Estimates for ideal, clean interfaces

Within ML-r2SCAN+rVV10, HfRu(111) [Pm-3m] grown on MgPd(111) [Pm-3m] is found to have a work of separation of 4.5 J/m².
ThIr<sub>5</sub>(10-10) [P6/mmm] grown on Bi<sub>2</sub>O<sub>2</sub>Se(112) [I4/mmm] was studied in ML-r2SCAN+rVV10 (remark: this method failed a lab check: work of separation), where its work of separation equals 2.45 J/m².
Within ML-r2SCAN+rVV10, a Mo(110)/C40-type TaSi<sub>2</sub>(11−21) stack (remark: this method has passed no lab check, and failed one on pairs that react) is found to have a work of separation of 4.42 J/m².
Within ML-r2SCAN+rVV10, TaRu(101) [P4/mmm] grown on CdTe(111)A [F-43m] (remark: this method failed a lab check: work of separation) is found to have a work of separation of 1.64 J/m².
Within ML-r2SCAN+rVV10, a Sb(0001)/YB-terminated aluminium diboride-type YB<sub>2</sub>(11−21) stack (remark: this method has passed no lab check, and failed one on pairs that react) is found to have a work of separation of 0.91 J/m².
Within ML-r2SCAN+rVV10, BeTe(110) [F-43m] grown on GeO<sub>2</sub>(10-10) [P3<sub>1</sub>21] is found to have a work of separation of 1.88 J/m².
Within ML-r2SCAN+rVV10, Ru(0001) [P6<sub>3</sub>/mmc] grown on La<sub>2</sub>O<sub>2</sub>Te(101) [I4/mmm] (remark: this method failed a lab check: work of separation) is found to have a work of separation of 0.92 J/m².
I41md NbAs(001) on Pm-3m LaPd3(110) was studied in ML-r2SCAN+rVV10, where its work of separation equals 3.47 J/m².
Fm-3m Li2S(110) on Pnma LaCrO3(100) was studied in ML-r2SCAN+rVV10, where its work of separation equals 1.68 J/m².
Within ML-r2SCAN+rVV10, Pnma PdSi(111) on C2/c LuNbO4(010) (remark: this method failed a lab check: work of separation) is found to have a work of separation of 0.82 J/m².
MoN(10-10) [P6<sub>3</sub>mc] grown on CuAu(110) [P4/mmm] was studied in ML-r2SCAN+rVV10, where its work of separation equals 2.63 J/m².
Within ML-r2SCAN+rVV10, PtGe<sub>2</sub>(110) [Pnnm] grown on BaTiO<sub>3</sub>(110) [P4mm] (remark: this method failed a lab check: work of separation) is found to have a work of separation of 1.12 J/m².